At the ML-r²SCAN with HSE06's shift level, amorphous Nb0.71Na0.25B0.04O1.73N0.15 (remark: a learned potential made the glass; this method failed a lab check) shows a predicted Tauc gap energy ET of 3.87 eV.

At the ML-DFT-r2SCAN level, SbAsS3O12 [R-3, No. 148] shows a static εr of 18.4.

At the ML-r²SCAN+D3 level, amorphous Te67Sb15Se12As6 (remark: a learned potential made the glass) shows a formation energy per atom (ΔEf) of 0.05 eV/atom.

At the ML-GW (G0W0 from r²SCAN) level, Zn3P2O8 [P-4n2, No. 118] shows a predicted band gap of 6.74 eV.

At the ML-r²SCAN with HSE06 band edges level, the point defect N_O in ordered Zr0.75Ti0.25O2 [I-42m, No. 121] (growth conditions giving the lowest defect formation energy) (remark: further charges may be stable) shows an energy of defect formation with the Fermi level at the gap centre of 1.70 eV.

At the ML-r²SCAN+rVV10 level, the (Bi_Ag + Ag_Bi) defect complex in Na4Ag2BiP [Amm2, No. 38] (charge: 0) shows an antisite pair formation energy (nearby sites) of 1.10 eV.

At the ML-DFT-r2SCAN level, KLiBaF4 [Cmcm, No. 63] shows a static εr of 9.6.

According to ML-RPBE, the (010) surface plane of ZrBi [Cmcm, No. 63] has an E_ads(N) from RPBE of -2.87 eV.

At the ML-r²SCAN+rVV10 level, the As (01-12)/ML MoSi2N4 junction shows a work per unit area to rigidly separate the interface of 0.32 J/m².

At the ML-DFT-r2SCAN level, IrAu/amorphous HfSiO4 (remark: a learned potential made the glass) shows an unrelaxed Wad of 0.33 J/m².

At the ML-r²SCAN+rVV10 with HSE06 band edges level, N on S's site in AgBTeS [P21212] (remark: further charges may be stable) shows a charge-state transition level (0/-) referenced to the VBM of 0.17 eV.

According to ML-r²SCAN+rVV10, bilayer IrFeTe4 (remark: this method failed a lab check) has a work of separation of 0.610 J/m².

According to ML-DFT-HSE06, Dy on Ag's site in AgBi2Se3Cl [P21/m] (remark: further charges may be stable; 4f levels left out) has a charge-state transition level (+/0) referenced to the VBM of 1.13 eV.

According to ML-DFT-r2SCAN, Sr3ZnPtO6 [R-3c, No. 167] has an average linear thermal expansivity at room temperature of 12.8 ppm/°C.

According to ML-DFT-r2SCAN, ordered Ta0.5Nb0.5As2 [Cm, No. 8] has a bulk elastic modulus of 141 GPa.

At the ML-DFT-r2SCAN level, BaMgAu2 [R-3m, No. 166] shows a modulus of rigidity of 19.4 GPa.